Neural-network predictions for materials that may not exist (not calculations)

Formula & Functional & Remark & Result \\
\hline
GaAs/AlSb$_{0.3125}$As$_{0.6875}$ heterostructure on GaSb(001) & ML-HSE06 + SOC & this method failed a lab check & VBO (GaAs relative to AlAs$_{0.6875}$Sb$_{0.3125}$) 0.35 eV \\
GaP$_{0.0625}$As$_{0.9375}$/MgS heterostructure on GaAs(001) & ML-HSE06 + SOC & this method failed a lab check & VBO (GaAs$_{0.9375}$P$_{0.0625}$ relative to MgS) 2.47 eV \\
GaSb$_{0.3125}$As$_{0.6875}$/In$_{0.375}$Al$_{0.625}$As$_{0.875}$Sb$_{0.125}$ heterostructure on In$_{0.25}$Ga$_{0.75}$As(001) & ML-HSE06 + SOC & this method failed a lab check & VBO (GaAs$_{0.6875}$Sb$_{0.3125}$ relative to In$_{0.375}$Al$_{0.625}$As$_{0.875}$Sb$_{0.125}$) 0.38 eV \\
Ge$_{0.25}$Si$_{0.75}$/Sn$_{0.125}$Ge$_{0.875}$ heterostructure on Si(110) & ML-HSE06 + SOC & this method failed a lab check & VBO (Si$_{0.75}$Ge$_{0.25}$ relative to Ge$_{0.875}$Sn$_{0.125}$) -1.08 eV \\
Si$_{0.65625}$Ge$_{0.21875}$Sn$_{0.125}$/Ge heterostructure on Si$_{0.25}$Ge$_{0.75}$(001) & ML-HSE06 + SOC & this method failed a lab check & VBO (Si$_{0.65625}$Ge$_{0.21875}$Sn$_{0.125}$ relative to Ge) -0.37 eV \\
GaSb/In0.5Al0.5As0.0625P0.9375 on In0.5625Al0.4375P(001) & ML-HSE06 + SOC & this method failed a lab check & VBO (GaSb relative to In$_{0.5}$Al$_{0.5}$As$_{0.0625}$P$_{0.9375}$) 1.76 eV \\
AlSb/In$_{0.25}$Ga$_{0.75}$As$_{0.5625}$Sb$_{0.4375}$ heterostructure on InP(001) & ML-HSE06 + SOC & this method failed a lab check & VBO (AlSb relative to In$_{0.25}$Ga$_{0.75}$As$_{0.5625}$Sb$_{0.4375}$) -0.01 eV \\
Sn$_{0.0625}$Ge$_{0.9375}$/In$_{0.8125}$Al$_{0.1875}$As$_{0.875}$P$_{0.125}$ heterostructure on AlAs$_{0.25}$Sb$_{0.75}$(001) & ML-HSE06 + SOC & this method failed a lab check & VBO (Ge$_{0.9375}$Sn$_{0.0625}$ relative to In$_{0.8125}$Al$_{0.1875}$As$_{0.875}$P$_{0.125}$) 0.83 eV \\
Ga$_{0.6875}$In$_{0.3125}$As/InP heterostructure on GaSb(110) & ML-HSE06 + SOC & this method failed a lab check & VBO (In$_{0.3125}$Ga$_{0.6875}$As relative to InP) 0.47 eV \\
ZnTe$_{0.8125}$S$_{0.1875}$/AlSb$_{0.875}$P$_{0.125}$ heterostructure on InAs$_{0.4375}$Sb$_{0.5625}$(001) & ML-HSE06 + SOC & this method failed a lab check & VBO (ZnS$_{0.1875}$Te$_{0.8125}$ relative to AlP$_{0.125}$Sb$_{0.875}$) -0.28 eV \\
Cd$_{0.25}$Mg$_{0.75}$Se$_{0.75}$Te$_{0.25}$/Hg$_{0.4375}$Cd$_{0.5625}$S$_{0.6875}$Te$_{0.3125}$ heterostructure on ZnTe(001) & ML-HSE06 + SOC & this method failed a lab check & VBO (Cd$_{0.25}$Mg$_{0.75}$Se$_{0.75}$Te$_{0.25}$ relative to Hg$_{0.4375}$Cd$_{0.5625}$S$_{0.6875}$Te$_{0.3125}$) -0.49 eV \\
Ga$_{0.9375}$In$_{0.0625}$Sb/CdS$_{0.375}$Se$_{0.0625}$Te$_{0.5625}$ heterostructure on In$_{0.3125}$Al$_{0.375}$Ga$_{0.3125}$As$_{0.6875}$Sb$_{0.3125}$(001) & ML-HSE06 + SOC & this method failed a lab check & VBO (In$_{0.0625}$Ga$_{0.9375}$Sb relative to CdS$_{0.375}$Se$_{0.0625}$Te$_{0.5625}$) 1.02 eV \\
AlAs/In$_{0.25}$Al$_{0.75}$As$_{0.625}$P$_{0.375}$ heterostructure on InAs$_{0.3125}$P$_{0.6875}$(001) & ML-HSE06 + SOC & this method failed a lab check & VBO (AlAs relative to In$_{0.25}$Al$_{0.75}$As$_{0.625}$P$_{0.375}$) 0.01 eV \\
Ge$_{0.09375}$Si$_{0.90625}$/Ge$_{0.21875}$Si$_{0.78125}$ heterostructure on Si$_{0.0625}$Ge$_{0.9375}$(001) & ML-HSE06 + SOC & this method failed a lab check & VBO (Si$_{0.90625}$Ge$_{0.09375}$ relative to Si$_{0.78125}$Ge$_{0.21875}$) -0.05 eV \\
InAs/In0.625Ga0.375P on GaAs(001) & ML-HSE06 + SOC & this method failed a lab check & VBO (InAs relative to In$_{0.625}$Ga$_{0.375}$P) 0.76 eV \\
Hg0.4375Zn0.5625Te/GaAs0.25P0.75 on In0.125Al0.875As(001) & ML-HSE06 + SOC & this method failed a lab check & VBO (Hg$_{0.4375}$Zn$_{0.5625}$Te relative to GaAs$_{0.25}$P$_{0.75}$) 0.73 eV \\
Ge/In$_{0.25}$Al$_{0.75}$As$_{0.4375}$Sb$_{0.5625}$ heterostructure on Si$_{0.625}$Ge$_{0.375}$(001) & ML-HSE06 + SOC & this method failed a lab check & VBO (Ge relative to In$_{0.25}$Al$_{0.75}$As$_{0.4375}$Sb$_{0.5625}$) 0.16 eV \\
MgSe$_{0.375}$S$_{0.625}$/In$_{0.5}$Al$_{0.25}$Ga$_{0.25}$P heterostructure on GaAs(001) & ML-HSE06 + SOC & this method failed a lab check & VBO (MgS$_{0.625}$Se$_{0.375}$ relative to In$_{0.5}$Al$_{0.25}$Ga$_{0.25}$P) -1.52 eV \\
In0.125Ga0.875As0.625Sb0.375/In0.125Ga0.875As0.125Sb0.875 on InP(001) & ML-HSE06 + SOC & this method failed a lab check & VBO (In$_{0.125}$Ga$_{0.875}$As$_{0.625}$Sb$_{0.375}$ relative to In$_{0.125}$Ga$_{0.875}$As$_{0.125}$Sb$_{0.875}$) -0.45 eV \\
InP/AlAs0.25Sb0.75 on InP(001) & ML-HSE06 + SOC & this method failed a lab check & VBO (InP relative to AlAs$_{0.25}$Sb$_{0.75}$) -0.72 eV \\
In$_{0.0625}$Al$_{0.875}$Ga$_{0.0625}$N/Al$_{0.8125}$In$_{0.1875}$N heterostructure on GaN(0001) & ML-HSE06 + SOC & this method failed a lab check & VBO (In$_{0.0625}$Al$_{0.875}$Ga$_{0.0625}$N relative to In$_{0.1875}$Al$_{0.8125}$N) -0.21 eV \\
AlAs/Ga$_{0.5}$In$_{0.5}$P heterostructure on In$_{0.0625}$Al$_{0.9375}$P(001) & ML-HSE06 + SOC & this method failed a lab check & VBO (AlAs relative to In$_{0.5}$Ga$_{0.5}$P) -0.08 eV \\
GaP$_{0.5625}$As$_{0.4375}$/Ga$_{0.8125}$Al$_{0.1875}$As heterostructure on GaAs(001) & ML-HSE06 + SOC & this method failed a lab check & VBO (GaAs$_{0.4375}$P$_{0.5625}$ relative to Al$_{0.1875}$Ga$_{0.8125}$As) -0.05 eV \\
Al$_{0.5}$In$_{0.5}$As/Ga$_{0.125}$In$_{0.875}$As heterostructure on Zn$_{0.125}$Cd$_{0.875}$Se(001) & ML-HSE06 + SOC & this method failed a lab check & VBO (In$_{0.5}$Al$_{0.5}$As relative to In$_{0.875}$Ga$_{0.125}$As) -0.19 eV \\